A fitted model's guesses for possibly hypothetical materials:

crystal  space group  method  Young's modulus E [GPa]
Mg2IrSn  P63/mmc  ML-r2SCAN  124
Pt2AgCuMg8N2  P2/m  ML-r2SCAN  112